Tl$_{2}$SeI$_{6}$ (space group I4/m) / ML-DFT-HSE06 / predicted bandgap energy 1.81 eV
CsNd2CuSe3Te (space group Cmcm) / ML-DFT-HSE06 (remark: 4f levels left out) / predicted bandgap energy 1.65 eV
MgWO$_{3}$ (space group R3c) / ML-DFT-HSE06 / predicted bandgap energy 1.05 eV
Rb3LaSb2 (space group Ibam) / ML-DFT-HSE06 / predicted bandgap energy 1.39 eV
Ba$_{2}$CdSi$_{2}$O$_{7}$ (space group P$\bar{4}$2$_{1}$m) / ML-DFT-HSE06 / predicted bandgap energy 5.12 eV
LaBiO2S (space group P21/m) / ML-DFT-HSE06 / predicted bandgap energy 3.34 eV
La$_{2}$ZnBiAu$_{2}$Se (space group P4/mmm) / ML-DFT-HSE06 / predicted bandgap energy 0.00 eV
Zn$_{5}$Ta$_{4}$O$_{15}$ (space group P1) / ML-DFT-HSE06 / predicted bandgap energy 4.62 eV
Pb2LaCl2F5 (space group Cmcm) / ML-GW (G0W0@r2SCAN) / predicted bandgap energy 6.24 eV
MgHgAu4O8 (space group P2/c) / ML-DFT-HSE06 / predicted bandgap energy 2.44 eV
Ca$_{2}$SnGeO$_{6}$ (space group R3) / ML-DFT-HSE06 / predicted bandgap energy 4.65 eV
Li2Nb4O11 (space group C2/m) / ML-GW (G0W0@r2SCAN) / predicted bandgap energy 4.53 eV